SbAsOSeS in No. 69 | ML-DFT (r2SCAN) | net moment 0.00 μB per atom
Ga3Cu5 in No. 63 | ML-DFT (r2SCAN) | highest plasma frequency 7.4 eV
RhGaO3 in No. 36 | ML-r²SCAN+rVV10 | mean sound speed 3.4 km/s
UInLiBr6 in No. 163 | ML-r²SCAN+U shifted to the HSE06 gap | refractive index at 589 nm (across c) 2.1
AlGaTeSe2 in No. 9 | ML-r²SCAN+rVV10 | cohesive energy 3.6 eV/atom
W3Ni2O8 in No. 186 | ML-r²SCAN+U and HSE06 | largest longitudinal e 0.6 C/m²
ZrAl6Y in No. 187 | ML-DFT (r2SCAN) | interband ε2 (1.25 eV) 33
VNaCs2Cl6 in No. 2 | ML-r²SCAN+U+rVV10 shifted to the HSE06 gap | predicted onset above band gap 0.35 eV
Zn5Pd6Ni in No. 65 | ML-DFT (r2SCAN) | spin polarisation of current 38 %
CdCa2TeO6 in No. 148, at 300 K | ML-DFT (r2SCAN) | lattice thermal conductivity in 100 nm grains 2.1 W/(m K)
calcium titanium trioxide in No. 148, (0001) face | ML-DFT (r2SCAN) | filled surface states above valence top 0.19 eV
amorphous Y52Ni48 oxynitride with 16% N | ML-r²SCAN with HSE06's shift (remark: a learned potential made the glass; this method failed a lab check) | refractive index at 633 nm 2.13